Surrogate-model predictions

| Compound | Method | Remark | Result |
|---|---|---|---|
| Fe(110) deposited on MnF$_2$(101) | ML-predicted r2SCAN+rVV10 | this method failed a lab check: work of separation | interface separation energy 1.2 J m-2 |
| R-3m HgIn(10-14) on Cmcm LaRh(001) | ML-predicted r2SCAN+rVV10 | - | interface separation energy 2.2 J m-2 |
| RhTe(10-10) deposited on Ti$_3$Se$_4$(10-10) | ML-predicted r2SCAN+rVV10 | - | interface separation energy 1.2 J m-2 |
| Hf$_5$Si$_3$(10-10) deposited on ZrOS(110) | ML-predicted r2SCAN+rVV10 | this method failed a lab check: work of separation | interface separation energy 2.6 J m-2 |
| ScNi$_2$(111) deposited on MgPSe$_3$(0001) | ML-predicted r2SCAN+rVV10 | this method failed a lab check: work of separation | interface separation energy 2.5 J m-2 |
| SnO(001) deposited on CeO$_2$(111) | ML-predicted r2SCAN+rVV10 | - | interface separation energy 0.3 J m-2 |
| PtAl(100) deposited on Nb$_2$C(100) | ML-predicted r2SCAN+rVV10 | - | interface separation energy 3.2 J m-2 |
| Pnma GeSe(100) on F-43m CdTe(110) | ML-predicted r2SCAN+rVV10 | - | interface separation energy 0.3 J m-2 |
| Ta$_2$Ni(110) deposited on SiSe$_2$(010) | ML-predicted r2SCAN+rVV10 | this method failed a lab check: work of separation | interface separation energy 2.6 J m-2 |
| Ba$_2$ZrO$_4$(001) deposited on CaBr$_2$(100) | ML-predicted r2SCAN+rVV10 | - | interface separation energy 0.2 J m-2 |
| NiSb$_2$(101) deposited on Zn$_2$SnO$_4$(010) [spinel (110)] | ML-predicted r2SCAN+rVV10 | this method failed a lab check: work of separation | interface separation energy 1.7 J m-2 |
| PaIr$_3$(100) deposited on KLaS$_2$(10-14) | ML-predicted r2SCAN+rVV10 | this method failed a lab check: work of separation | interface separation energy 1.6 J m-2 |
| NbIr$_3$(100) deposited on CuInS$_2$(101) | ML-predicted r2SCAN+rVV10 | this method failed a lab check: work of separation | interface separation energy 2.6 J m-2 |
| NbAs(001) deposited on Mo$_3$Al$_2$C(100) | ML-predicted r2SCAN+rVV10 | - | interface separation energy 4.7 J m-2 |
| Im-3m Ta(110) on I4/m Nb5Te4(110) | ML-predicted r2SCAN+rVV10 | - | interface separation energy 2.3 J m-2 |
| SrTl(100) deposited on MgGeP$_2$(001) | ML-predicted r2SCAN+rVV10 | this method failed a lab check: work of separation | interface separation energy 2.3 J m-2 |
| P6/mmm HfB2(11-20) on Pm-3m TbHg(111) | ML-predicted r2SCAN+rVV10 | - | interface separation energy 3.2 J m-2 |
| Ti$_2$C(110) deposited on PdCoO$_2$(01-12) | ML-predicted r2SCAN+rVV10 | - | interface separation energy 3.8 J m-2 |
| Cu(111) on ThO2(111) (fluorite structure) | ML-predicted r2SCAN+rVV10 | this method failed a lab check: a work of adhesion's change between two substrates | work of interfacial separation per unit area 1 J m-2 |
| Pm-3m TiIr3(110) on Fm-3m CdF2(110) | ML-predicted r2SCAN+rVV10 | this method failed a lab check: work of separation | interface separation energy 2 J m-2 |
| CaIn$_2$P$_2$(10-10) deposited on ZnSe(110) | ML-predicted r2SCAN+rVV10 | - | interface separation energy 0.7 J m-2 |
| bcc W(110) deposited on Cd(10-11) | ML-predicted r2SCAN+rVV10 | - | interface separation energy 2.8 J m-2 |
| I4/m Nb5Se4(110) on Pmn21 AgCd2GaS4(100) | ML-predicted r2SCAN+rVV10 | this method failed a lab check: work of separation | interface separation energy 0.8 J m-2 |
| Fm-3m ThN(100) on Fm-3m Co(100) | ML-predicted r2SCAN+rVV10 | - | interface separation energy 2.7 J m-2 |